ML estimates for known or invented materials

[ML-r2SCAN] ScP₂ (space group I4₁/amd), (310) surface plane: work function φ = 4.53 eV
[ML-r2SCAN] Hf2Si2Po3 (space group C2/m), neutral Po vacancy, Po-rich: ΔEf = 2.04 eV
[ML-HSE06] Rb₂KNpO₅ (space group Immm): estimated electronic band gap = 3.05 eV
[ML-r2SCAN] Ga₃Bi on a-ZrO₂ (remark: a learned potential made the glass): unrelaxed Wad = 0.52 J/m^2
[ML-r²SCAN+rVV10] orthorhombic Rb₂ZnCl₄(001) grown on orthorhombic Cu₂CdSiS₄(110) (remark: this method failed a lab check): W_sep = 0.29 J/m^2
[ML-r²SCAN+rVV10] amorphous W72Ge18Zr10 oxide (remark: a learned potential made the glass): formation energy per atom = -2.26 eV/atom
[ML-r²SCAN+rVV10] glassy Se₀.₄₆S₀.₃₁Si₀.₂₃ (remark: a learned potential made the glass): Young's modulus = 11.0 GPa
[ML-r2SCAN] PbInTiS₄ (space group Pnma): enthalpy of formation = -1.00 eV/atom
[ML-r²SCAN+rVV10] Mg4Co (space group Cmce), neutral Co vacancy, Co-rich: ΔEf = 0.57 eV
[ML-r²SCAN+rVV10 with HSE06 band edges] Nb(110) coating on CaMoO₄(001): n-type SBH = 0.56 eV
[ML-HSE06] Sr₃Li₂Fe₃O₅F₆ (space group P1): estimated electronic band gap = 1.97 eV
[ML-r2SCAN] crystalline W₃Mg on a-HfO₂ (remark: a learned potential made the glass): unrelaxed Wad = 2.98 J/m^2
[ML-r2SCAN] H solute in Al at 850 K: free energy of solute segregation to grain boundaries = -0.18 eV
[ML-r²SCAN+rVV10] Sr2ZnO3 (space group Imm2): CBM effective mass = 0.39 m₀
[ML-HSE06] Ba₅LaPu₂AsSe₃S₆ (space group C2/c): estimated electronic band gap = 1.16 eV
[an ML model of the study of a defect (r²SCAN+rVV10, against HSE06's band edges)] ZrFeO₃ (space group R-3), Ti_Zr (remark: further charges may be stable): ΔHf of the defect at EF = E_VBM + Eg/2 in its most favorable growth limit = 0.06 eV
[ML-r²SCAN+U] Pb3Fe2F12 (space group P-1), (100) surface: surface energy per unit area = 0.32 J/m^2
[an ML model of a dielectric-dependent hybrid + SOC] Y0.5Bi0.5InO3/YInO3 on SrHf0.25Ti0.75O3(001) (remark: this method failed a lab check): ΔEv (Y₀.₅Bi₀.₅InO₃ relative to YInO₃) = 0.76 eV
[ML-r2SCAN] BeSnAsP (space group Cc), (010) surface plane, from the bulk band edges: IP = 5.15 eV
[ML-DD-RSH-CAM] Ca2CuZn2P3 (space group P63/mmc), S on P's site (remark: further charges may be stable): (0/−) level relative to the valence band maximum = 0.84 eV
[ML-HSE06 + SOC] GaAsP (6.25% P)/AlGaSb (62.5% Al) heterostructure grown on In₀.₀₆₂₅Ga₀.₉₃₇₅As(001) (remark: this method failed a lab check): ΔEc (Al₀.₆₂₅Ga₀.₃₇₅Sb relative to GaAs₀.₉₃₇₅P₀.₀₆₂₅) = 0.10 eV
[ML-HSE06, on the structure from r²SCAN] KBO₂ (potassium metaborate) (space group R-3m): optical dielectric constant ε∞ calculated with HSE06 = 2.23
[ML-r²SCAN+rVV10] RaGa₂GeS₆ (space group P1), V_S (q = 0), S-rich: ΔEf = 1.73 eV
[ML-r2SCAN] ThAg₂As₂ (space group P-3m1) (remark: without LO-TO splitting): highest optical phonon frequency at Γ = 182 cm-1